Surrogate-model predictions

Compound  Space group  Case  Functional  Result
Al2O3  -  Zn_Al-V_Al pair in charge state -3, corundum  ML-r2SCAN  migration barrier 2.41 eV
hexagonal La2O3  -  vacancy-assisted Lu on La sites (with V_La) in the -3 charge state  ML-predicted r2SCAN  hopping barrier for long-range diffusion 1.9 eV
Ga2O3  C2/m  Mo migration by the interstitial mechanism, β-phase, charge +3  ML-predicted r2SCAN  energy barrier for diffusion (excluding formation) 1.39 eV
zinc-blende ZnSe  -  Ta in interstitial configuration carrying total charge +3  ML-predicted HSE06  diffusion barrier 1.29 eV
TiO2  I41/amd  migration of interstitial selenium, anatase, charge +2  ML-predicted HSE06  migration barrier 1.23 eV
GaAs  F-43m  Li migration by the vacancy mechanism, zinc-blende, on Ga's site, paired with a vacancy of Ga, charge -5  surrogate HSE06  kinetic barrier to long-range diffusion 1.83 eV
ZrSiO4  I41/amd  In migration by the interstitial mechanism, zircon-type, charge +1  ML-r2SCAN  long-range migration barrier 0.16 eV
rhombohedral LiTaO3  -  diffusing Au interstitials [+1]  estimated HSE06  activation energy for migration 1.19 eV
ZnTe  -  Ti_Zn + V_Zn complex [-1], zinc-blende  surrogate r2SCAN  kinetic barrier to long-range diffusion 1.47 eV
TiC  -  Pt_C-V_C pair, rock-salt  ML-estimated r2SCAN  long-range migration barrier 4.78 eV
SiC  -  vacancy-assisted Bi on Si sites (with V_Si) in the 0 charge state, 4H  surrogate r2SCAN  hopping barrier for long-range diffusion 5.18 eV
cuprite Cu2O  -  W interstitial carrying total charge +2  ML-predicted HSE06  migration barrier 0.99 eV
wurtzite BeO  -  mobile interstitial W, q = +3  surrogate r2SCAN  migration enthalpy 2.51 eV
rutile GeO2  -  interstitial N carrying total charge +2  estimated r2SCAN  long-range migration barrier 1.21 eV
yttrium oxide Y2O3  Ia-3  vanadium interstitial migration, bixbyite, +3 charge state  ML-estimated r2SCAN  migration barrier 1.87 eV
polar orthorhombic HfO2  -  +6 state of interstitial Cr atoms  ML-predicted HSE06  kinetic barrier to long-range diffusion 2.45 eV
BAs  -  Ge interstitial [+4], zinc-blende  ML-estimated r2SCAN  energy barrier for diffusion (excluding formation) 2.71 eV
garnet Y3Al5O12  -  Ru(i) in the +2 charge state  ML-r2SCAN  activation energy for migration 1.27 eV
ZrO2  P42/nmc  Ru atom at an interstitial site, q = +4, tetragonal  ML-predicted HSE06  energy barrier for diffusion (excluding formation) 2.72 eV
zinc-blende CdTe  -  vanadium hopping between interstitial positions, charge state +3  ML-r2SCAN meta-GGA  migration barrier 1.07 eV
AlN  -  Ar interstitial, q = 0, wurtzite  ML-predicted HSE06  migration barrier 0.99 eV
fcc Pt  -  Au_Pt–V_Pt complex  ML-predicted r2SCAN  energy barrier for diffusion (excluding formation) 1.46 eV
AlAs  F-43m  C_As bound to a nearest-neighbour As vacancy carrying total charge +2, zinc-blende  estimated HSE06  migration barrier 2.36 eV
YOF  R-3m  Na(i)^+1, rhombohedral  ML-predicted HSE06  rate-limiting migration barrier 1.88 eV
CoSi2  Fm-3m  sulfur hopping via vacancies, fluorite-type, on Si's site, paired with a vacancy of Si  ML-predicted r2SCAN  long-range migration barrier 1.99 eV
ZnO  P63mc  Y on interstitial sites carrying total charge +3, wurtzite  ML-r2SCAN  long-range migration barrier 1.03 eV
silicon  -  W on interstitial sites carrying total charge 0  surrogate HSE06  migration barrier 2.01 eV
Ge  Fd-3m  Sn_Ge–V_Ge complex [-2], diamond-cubic  surrogate HSE06  hopping barrier for long-range diffusion 1.18 eV
MgO  -  Ge substituting Mg and migrating via a Mg vacancy carrying total charge 0, rock-salt  surrogate HSE06  migration enthalpy 2.47 eV
SiGe  F-43m  interstitial Cr atoms [+2], ordered zinc-blende  ML-predicted r2SCAN  hopping barrier for long-range diffusion 0.81 eV
bulk 2H-WS2  -  P atom at an interstitial site in charge state -1  estimated HSE06  migration barrier 1.04 eV
InP  -  -2 state of S(i), zinc-blende  ML-predicted r2SCAN  migration energy 1.1 eV